Machine-learning estimates, not calculations

formula	theory	work of separation [J/m²]
cubic CsF(100) on a tetragonal CdZnTe<sub>2</sub>(001) [zincblende (100)] substrate	estimated r2SCAN+rVV10	0.32